Estimated by a model fitted to DFT

compound  symmetry  case  theory  remark  result
monoclinic ZrO2  P21/c  Ag on Zr's site next to Ti on Zr's site  ML-estimated HSE06  shallow levels aren't counted  trap level E_t − E_v (+2/+1) 0.24 eV
ZnO  -  defect pair of S replacing O and Sn replacing Zn  estimated HSE06  shallow levels aren't counted  trap level E_t − E_v (+1/0) 2.46 eV
wurtzite AlN  P63mc  P on Al's site next to interstitial Co  ML-predicted HSE06  shallow levels aren't counted  trap level E_t − E_v (+3/+1) 2.79 eV
monoclinic Ga2O3  -  defect pair of Cu replacing Ga and Li replacing Ga  ML-HSE06  shallow levels aren't counted  trap level E_t − E_v (-3/-4) 3.78 eV
2H-MoS2  P63/mmc  C on Mo's site next to Sn on Mo's site  ML-predicted HSE06  shallow levels aren't counted  trap level E_t − E_v (-2/-3) 1.3 eV
GaN  -  defect pair of W replacing Ga and a Be interstitial defect  ML-estimated HSE06  shallow levels aren't counted  trap level E_t − E_v (+2/+1) 2.61 eV
zinc-blende SiGe  F-43m  defect pair of Bi replacing Ge and Sb replacing Si, chemically ordered alloy  estimated HSE06  shallow levels aren't counted  trap level E_t − E_v (+1/0) 0.84 eV
monoclinic HfO2  P21/c  defect pair of B replacing Hf and Si replacing O  ML-predicted HSE06  shallow levels aren't counted  trap level E_t − E_v (+3/+1) 2.99 eV